- NbPd3 in Pmmn: ML-r²SCAN+rVV10 formation energy -0.45 eV/atom